Surrogate-model predictions

formula; space group; case; method; result
rutile SnO2; P42/mnm; Mo on Sn's site next to interstitial K; ML-HSE; binding energy Eb (Mo_Sn (q = +1) + K_i (q = +1) → (Mo_Sn–K_i) (q = +2), energy cost of separating the pair) -0.27 eV
bixbyite In2O3; Ia-3; Se on O's site next to Si on In's site; ML-HSE; binding energy Eb (neutral pair from neutral constituents, energy cost of separating the pair) 0.65 eV
ZB InP; -; hydrogen–carbon defect pair (H_i–C_In); ML-predicted HSE; binding energy Eb (C_In (q = +1) + H_i (q = +1) → (C_In–H_i) (q = +2), energy cost of separating the pair) 1.02 eV
rutile (TiO2); -; carbon–magnesium defect pair (C_i–Mg_Ti); estimated HSE; binding energy Eb (neutral pair from neutral constituents, energy cost of separating the pair) 4.77 eV
alpha-Al2O3; R-3c; B on Al's site next to C on O's site; surrogate HSE; binding energy Eb (neutral pair from neutral constituents, energy cost of separating the pair) 1.29 eV
alpha-GaN; -; lithium–lanthanum defect pair (Li_Ga–La_Ga); ML-estimated HSE; binding energy Eb (La_Ga (q = +1) + Li_Ga (q = 0) → (La_Ga–Li_Ga) (q = +1), energy cost of separating the pair) 1.59 eV
HfZrO4; Pc; boron–aluminum defect pair (B_Hf–Al_Hf), an ordered alloy; estimated HSE; binding energy Eb (Al_Hf (q = -1) + B_Hf (q = -1) → (Al_Hf–B_Hf) (q = -2), energy cost of separating the pair) 0.4 eV
zinc-blende SiC; -; hydrogen–chlorine defect pair (H_i–Cl_Si); surrogate HSE; binding energy Eb (Fermi level in the middle of the gap, energy cost of separating the pair) 1.42 eV
wurtzite AlN; -; tungsten–sulfur defect pair (W_Al–S_N); ML-HSE; binding energy Eb (S_N (q = 0) + W_Al (q = -1) → (S_N–W_Al) (q = -1), energy cost of separating the pair) 1.92 eV
monoclinic HfO2; P21/c; K on Hf's site next to P on O's site; ML-estimated HSE; binding energy Eb (K_Hf (q = -1) + P_O (q = +5) → (K_Hf–P_O) (q = +4), energy cost of separating the pair) 4.85 eV
wurtzite ZnO; P6_3mc; copper–yttrium defect pair (Cu_i–Y_Zn); ML-HSE; binding energy Eb (Fermi level at the conduction band minimum, energy cost of separating the pair) -0.38 eV
alpha-quartz SiO2; P3221; interstitial F next to interstitial O; ML-HSE; binding energy Eb (Fermi level in the middle of the gap, energy cost of separating the pair) 0.91 eV
monoclinic ZrO2; P21/c; Ti on Zr's site next to interstitial Co; ML-estimated HSE; binding energy Eb (neutral pair from neutral constituents, energy cost of separating the pair) 0.9 eV
rhombohedral perovskite LaAlO3; -; scandium–hafnium defect pair (Sc_La–Hf_Al); surrogate HSE; binding energy Eb (neutral pair from neutral constituents, energy cost of separating the pair) 0.21 eV
InGaZnO4; P2/m; aluminum–silver defect pair (Al_In–Ag_Ga), an ordered alloy; ML-predicted HSE; binding energy Eb (neutral pair from neutral constituents, energy cost of separating the pair) 0.34 eV
hexagonal La2O3; -; indium–aluminum defect pair (In_La–Al_La); ML-predicted HSE; binding energy Eb (Al_La (q = +1) + In_La (q = 0) → (Al_La–In_La) (q = +1), energy cost of separating the pair) 0.18 eV
zircon-type ZrSiO4; -; zirconium–niobium defect pair (Zr_Si–Nb_Zr); estimated HSE; binding energy Eb (Nb_Zr (q = +1) + Zr_Si (q = 0) → (Nb_Zr–Zr_Si) (q = +1), energy cost of separating the pair) 0.23 eV
zinc-blende CdTe; F-43m; In on Cd's site next to Ta on Cd's site; ML-estimated HSE; binding energy Eb (In_Cd (q = +1) + Ta_Cd (q = +1) → (In_Cd–Ta_Cd) (q = +2), energy cost of separating the pair) -0.19 eV
ZnTe; F-43m; manganese–iron defect pair (Mn_i–Fe_i); surrogate HSE; binding energy Eb (Fe_i (q = +1) + Mn_i (q = +1) → (Fe_i–Mn_i) (q = +2), energy cost of separating the pair) 0.03 eV
zinc-blende BN; -; strontium–sodium defect pair (Sr_B–Na_B); estimated HSE; binding energy Eb (Na_B (q = -1) + Sr_B (q = -1) → (Na_B–Sr_B) (q = -2), energy cost of separating the pair) 1.09 eV
monoclinic Ga2O3; -; lithium–chlorine defect pair (Li_i–Cl_O); estimated HSE; binding energy Eb (neutral pair from neutral constituents, energy cost of separating the pair) -0.35 eV
cubic Sc2O3; Ia-3; zirconium–bromine defect pair (Zr_Sc–Br_O); surrogate HSE; binding energy Eb (Br_O (q = +1) + Zr_Sc (q = +1) → (Br_O–Zr_Sc) (q = +2), energy cost of separating the pair) -0.24 eV
2H-WSe2; P6_3/mmc; potassium–oxygen defect pair (K_i–O_Se); estimated HSE; binding energy Eb (O_Se (q = 0) + K_i (q = +1) → (O_Se–K_i) (q = +1), energy cost of separating the pair) 0.11 eV
sinoite (Si2N2O); -; hydrogen–chlorine defect pair (H_i–Cl_N); ML-HSE; binding energy Eb (Cl_N (q = -2) + H_i (q = -1) → (Cl_N–H_i) (q = -3), energy cost of separating the pair) -0.58 eV